Surrogate-model predictions

Compound & Space group & Case & Functional & Remark & Result \\
\hline
ordered Hf₀.₅Zr₀.₅O₂ & Pc & indium-calcium pair (In(Zr)–Ca(Zr)), atomically ordered alloy & estimated HSE06 hybrid DFT & shallow levels aren't counted & transition level above valence band (+1/0) 0.63 eV \\
β-gallium sesquioxide & - & chromium-yttrium pair (Crᵢ–Y(Ga)) & ML-estimated HSE06 hybrid DFT & shallow levels aren't counted & transition level above valence band (+3/+2) 1.33 eV \\